ML estimates (not first-principles results):

With ML-DFT-r2SCAN, we obtain for a SnGe2Si(001) slab (I-42d, no. 122) (from the bulk band edges) an ionization energy of 4.67 eV. With ML-DFT-HSE06, we obtain for a MoFeCrO7(011) slab (P-1, no. 2) (from the bulk band edges) an ionization energy of 8.76 eV. With ML-DFT-r2SCAN, we obtain for a C13H17ClN4O3(100) slab (P-1, no. 2) (from the bulk band edges) an ionization energy of 5.50 eV. Calculations on the (21-31) surface of Mg3IrO6 (R-3) (from the bulk band edges) with ML-DFT-HSE06 yield an ionization energy of 7.32 eV. Calculations on a Fe4B6O15(102) slab (P-4, no. 81) (from the bulk band edges) with ML-DFT-r2SCAN yield an ionization energy of 7.72 eV. Calculations on a CuTlS(101) slab (P4/nmm, no. 129) (from the bulk band edges) with ML-DFT-HSE06 yield an ionization energy of 4.18 eV. With ML-DFT-HSE06, we obtain for a ZrDyNS2(20-1) slab (C2/m, no. 12) (from the bulk band edges) (remark: 4f levels left out) an ionization energy of 6.47 eV. With ML-r2SCAN+rVV10, we obtain for a SrNaP(101) slab (P4/nmm, no. 129) (from the bulk band edges) an ionization energy of 2.58 eV. Calculations on a SnCdCu2Se2S2(130) slab (Cmmm, no. 65) (from the bulk band edges) with ML-DFT-HSE06 yield an ionization energy of 5.69 eV. With ML-DFT-r2SCAN, we obtain for a Hf3B4O12(100) slab (I-43d, no. 220) (from the bulk band edges) an ionization energy of 8.33 eV. Calculations on a CoZnPbF6(10-12) slab (P-31c, no. 163) (from the bulk band edges) with ML-DFT-HSE06 yield an ionization energy of 7.52 eV. Calculations on the (100) surface of LiGd2CuSe4 (Cmcm) (from the bulk band edges) with ML-r2SCAN+rVV10 yield an ionization energy of 5.07 eV. Calculations on a La2Ge2Se7(100) slab (P4_12_12, no. 92) (from the bulk band edges) with ML-DFT-r2SCAN yield an ionization energy of 5.85 eV. With ML-r2SCAN+rVV10, we obtain for the (001) surface of C6H12ClNO3 (P21) (from the bulk band edges) an ionization energy of 6.43 eV. Calculations on the (001) surface of AgGe2AsSe6 (C2/c) (from the bulk band edges) with ML-r2SCAN+rVV10 yield an ionization energy of 5.38 eV. With ML-r2SCAN+U, we obtain for a Ca3MnO8B2(001) slab (C2/m, no. 12) (from the bulk band edges) an ionization energy of 5.53 eV. With ML-r2SCAN+rVV10, we obtain for the (20-21) surface of MoSeS (P-3m1) (from the bulk band edges) an ionization energy of 5.25 eV. With ML-DFT-r2SCAN, we obtain for an AlScAg2O4(10-10) slab (P-3m1, no. 164) (from the bulk band edges) an ionization energy of 5.64 eV. With ML-DFT-r2SCAN, we obtain for a GaAlO3(10-10) slab (P6_3cm, no. 185) (from the bulk band edges) an ionization energy of 6.96 eV. With ML-DFT-HSE06, we obtain for the (001) surface of Rb3AuSn4 (Pmmn) (from the bulk band edges) an ionization energy of 2.65 eV. Calculations on a SbBr3(10-14) slab (R-3, no. 148) (from the bulk band edges) with ML-DFT-HSE06 yield an ionization energy of 6.84 eV. With ML-DFT-r2SCAN, we obtain for a HfBeCu2O4(001) slab (I-42m, no. 121) (from the bulk band edges) an ionization energy of 4.63 eV. Calculations on a SnZnTl2S4(10-1) slab (P2_1, no. 4) (from the bulk band edges) with ML-DFT-HSE06 yield an ionization energy of 5.45 eV. Calculations on the (21-30) surface of Na3Ca3InP4 (P63mc) (from the bulk band edges) with ML-DFT-HSE06 yield an ionization energy of 2.88 eV.